# A fitted model's guesses

1. Ra$_{2}$SrB$_{15}$H$_{15}$ (space group P6$_{4}$22, #181): ML-r2SCAN+SOC valence spin splitting 0.25 meV
2. BaSrCa$_{2}$Sb$_{2}$S (space group P$\bar{3}$m1, #164): ML-r2SCAN+SOC valence spin splitting 0.00 meV